Predictions of a model fitted to DFT for real and hypothetical materials

According to ML-DFT-r2SCAN, a (100) slab of sodium aluminum titanium oxide (NaAlTi₃O₈) in Cm, monoclinic has a specific surface energy of 0.89 J m⁻².
According to ML-DFT-r2SCAN, Ba₁₀La₅Mg₁₂Ag₄Pt₈ in P3m1, trigonal has a ħω_p of 1.99 eV.
At the ML-r2SCAN+rVV10 level, Ge₀.₆Te₀.₀₆Se₀.₃₄ glass (remark: a learned potential made the glass) shows an elastic modulus of 40.3 GPa.
According to ML-DFT-r2SCAN, intermetallic Hf₄Sc in Fm3̄m, cubic has a predicted energy gap of 0.00 eV.
At the ML-r2SCAN with HSE06 band edges level, an oxygen monovacancy (VO) in calcium molybdenum oxide (CaMoO₄) in P2/c, monoclinic (remark: further charges may be stable) shows a (+1/0) donor level above the valence band of 3.60 eV.
At the ML-r2SCAN+rVV10 with HSE06 band edges level, cubic MgSe (100) on top of cubic ZnS (110) shows a ΔE_v (MgSe relative to ZnS) of 0.43 eV.
According to ML-HSE06 with spin–orbit coupling, an InAs/Hg₀.₃₇₅Zn₀.₁₂₅Cd₀.₅S₀.₅Se₀.₅ heterostructure on a (001) InP substrate (remark: this method failed a lab check) has a ΔE_c (Hg₀.₃₇₅Zn₀.₁₂₅Cd₀.₅S₀.₅Se₀.₅ relative to InAs) of -0.11 eV.
At the ML-DFT-r2SCAN level, HfO₂ with a MoSr overlayer, interfacial oxygen 7 nm⁻² (remark: a learned potential made the glass) shows a work of separation W_sep without relaxation of 2.74 J m⁻².